A machine-learned model estimated all of the following values to approximate the stated functional; they are not calculations or measurements. Some random noise has been added.

Next is the V_P–Hf_i center in ZB InP, where estimated DFT-HSE06 puts the binding energy Eb (neutral pair from neutral constituents, positive means attraction) at 2.10 eV.
Next is single-layer MoSe2 containing the gold-on-Mo substitution and an extra gold atom on the monolayer as nearest neighbours, where estimated DFT-HSE06 puts the pair binding strength (energy by which the neutral pair lies below its separate neutral constituents) at 1.7 eV.
Within the estimated DFT-HSE06 approximation, the binding energy (positive if they attract) (between neutral defects) for the (Nb_N–H_O) defect complex in Si₂N₂O (Cmc2₁, No. 36) takes the value 0.29 eV.
The estimated DFT-HSE06 number for the binding energy (isolated defects minus complex) for neutral pair from neutral constituents of the W interstitial complexed with a Mg atom occupying a Be lattice site in wurtzite BeO (No. 186) is 1.13 eV.
